However they are worded, all statements below give machine-learned estimates of the named method's results, not calculations or measurements. Some random noise has been added.

Entry for the Mo(110)-on-AlPO4(10-12) (berlinite structure) interface carrying a sheet density of 1.3e15 N atoms per cm² (remark: not checked against measurements): ML-estimated r2SCAN separation energy per unit area (after relaxation, impurity kept on the side that minimizes the energy) = 0.0 J/m².
Going by ML-estimated r2SCAN+rVV10, the relaxed work of separation (cost per unit area of detaching the film, with the impurity on the more favourable face) for Au(001)/IrO2(100) (rutile structure) with 13.0 atoms of Al per square nanometre between film and substrate (remark: this method has passed no lab check, and failed one on pairs that react) should be about 2.5 J/m².
As for the Pt3Sn(111)/Pd-ended PdCoO2(0001) (delafossite structure) interface with 6.7 C atoms per square nanometre (remark: this method has passed no lab check, and failed one on pairs that react), the relaxed work of separation (impurity left on the energetically preferred surface) with ML-estimated r2SCAN+rVV10 comes out at 3.6 J/m².
Evaluating the work of separation after relaxation for Pt(111) bonded to antifluorite-type Li2O(111) with an amount of F equivalent to 1/3 ML in between (remark: not checked against measurements) with ML-estimated r2SCAN gives about 0.8 J/m2.
If ML-estimated r2SCAN+rVV10 is used for Rh(111) deposited over H at a dose of 1.1e15 cm^-2 on calcite-type CaCO3(10-14) (remark: this method failed a lab check: a work of adhesion's change between two substrates), the resulting interfacial work of separation (both surfaces relaxed, impurity retained by the one that binds it more strongly) is 0.5 J/m².
